{"formula": "magnesium(0001)/lanthanum indate (010) interface", "xc": "ML-r2SCAN+rVV10 with HSE06 band edges", "electron barrier [eV]": 1.0}
{"formula": "Sr2Ca2Sb2O9", "sg": "P3, #143", "case": "V_{Sb}", "xc": "ML-HSE06", "remark": "further charges may be stable", "transition level above valence band (0/-1) [eV]": 2.1}
{"formula": "RbScCl5", "sg": "Imma, #74", "xc": "ML-HSE06", "predicted band gap [eV]": 1.8}
{"formula": "Ra3SrTa2Bi2O12", "sg": "P2_1, #4", "case": "(100) face", "xc": "ML-r²SCAN", "surface energy [J/m²]": 0.7}
{"formula": "Li2Be5As4", "sg": "Cmcm", "xc": "ML-r²SCAN", "electron effective mass [electron masses]": 0.4}
{"formula": "amorphous In30Y29As22Ta19 oxide", "xc": "ML-r²SCAN", "remark": "a learned potential made the glass", "formation energy [eV/atom]": -2.7}
{"formula": "Sr6Sb3As", "sg": "P2_1/c, #14", "xc": "ML-HSE06", "predicted band gap [eV]": 1.3}
{"formula": "MgHfRhIn", "sg": "P4mm, #99", "xc": "ML-r²SCAN", "shear modulus [GPa]": 46}